Estimates, from a fitted model

# ML-estimated band gap [electron volts]; ML-estimated Debye temperature [K]; ML-estimated nanoindentation hardness [GPa]; ML-estimated highest phonon frequency [cm^-1]
CsH3S6Se2 2.6 160 0.83 1657
Cl6Li2Pt 2.1 210 1.26 385
Te3WAu3Cl27 2.1 126 0.77 444
SmISe 2.6 156 1.48 188
Mg0.85Be0.15Al2S4 (Pnma) 4.3 455 3.76 529
Cr2Sn2O9 1.8 340 5.9 936
Zn3Si3Ag8Sb2Te16 1.0 161 1.64 369
H4Zn0.7Ba0.3C2O6 4.1 342 2.12 2988
Ni0.98Zn0.02O 3.8 593 5.9 448
Cr3GdS6 0.8 369 4.86 385
CrBi3O6 1.9 274 4.39 685
Li4Al6Cd3GeS16 3.7 321 2.94 496
Al2TiTe5O17 3.7 370 6.7 933
MnS1.2Te0.8 1.3 257 2.46 329
Pr3Cr3PbSO12 2.5 413 7.4 893
MgTe0.93S0.07 (F-43m) 3.4 203 1.09 293